Properties predicted by machine learning for materials that may not exist.

ZnIn₂Te₃Se (space group P1, #1), T = 300 K by ML-r2SCAN+rVV10 -> constant-volume heat capacity 1.25 MJ/(m³ K)
V2GaY5 (space group Pbam) by ML-r²SCAN -> lowest bulk plasmon energy 13.1 eV
ordered Mg₀.₂₅Zn₀.₇₅Te (space group P4̄3m, #215), Cr-for-Mg substitution by ML-HSE (remark: further charges may be stable) -> E_CBM - E(0/1+) 2.14 eV
BaPdAs (space group C2/m, #12) by ML-r²SCAN -> D(EF) 0.492 per eV per atom
Ga₂Te₅ (digallium pentatelluride) (space group I4/m, #87), (100) slab, from the bulk band edges by ML-r2SCAN+rVV10 -> electron affinity (EA) 4.45 eV
Ca₂PdSn (space group P2₁/m, #11) by ML-r²SCAN -> estimated band gap including spin-orbit coupling 0.00 eV
Ca4As2Se (space group Cmcm) by ML-r²SCAN -> reflectivity below the band gap 0.206
Nb₅RhIr₄ (space group P4/mmm, #123) by ML-r²SCAN -> density 14.1 g/cm³
CsAuBr₂Cl (space group I4/mmm, #139) by ML-r2SCAN+rVV10 -> electron effective mass for density of states calculations 0.99 m_0
ZnNi4Ga3 (space group R3) by ML-r²SCAN -> absorptive part of the interband relative permittivity at 1 eV 23.4
CuGaIF₃ (space group P1, #1) by ML-r2SCAN+rVV10 shifted to the HSE06 gap -> n at 589 nm 1.87
V₂S₃ (divanadium trisulfide) (space group P3m1, #156) by ML-r2SCAN+rVV10 -> spectral reflectance R(λ) at 550 nm 34.1 %